crystal	space group	case	theory	E_mig [eV]
Sr2In2O5	Ima2	vacancy-mediated strontium self-diffusion, ion charge: 2, path: the easiest	ML-HSE06 on a learned potential's paths	1.5
Ra5Ta4O15	P-3m1	vacancy-mediated radium self-diffusion, ion charge: 2, path: the easiest	ML-HSE06 on a learned potential's paths	1.1
InSi2P	Pmn21	Si migration by the interstitial mechanism, charge: 2, path: the easiest	ML-HSE06 on a learned potential's paths	0.7
Cu2SnO3	P-1	vacancy-mediated copper self-diffusion, ion charge: 3, path: the easiest	ML-r²SCAN on a learned potential's paths	0.6
InSiSe3	P-31m	vacancy-mediated selenium self-diffusion, ion charge: -2, path: the easiest	ML-HSE06 on a learned potential's paths	1.5
LAO (LaAlO3)	Pnma	vacancy-mediated lanthanum self-diffusion, ion charge: 3, path: the easiest	ML-HSE06 on a learned potential's paths	4.3
nickel molybdate (NiMoO4)	P2/c	vacancy-mediated nickel self-diffusion, ion charge: 2, path: the easiest	ML-HSE06 on a learned potential's paths	1.8
calcium titanium oxide (CaTiO3)	R-3	vacancy-mediated oxygen self-diffusion, ion charge: -2, path: the easiest	ML-r²SCAN on a learned potential's paths	0.7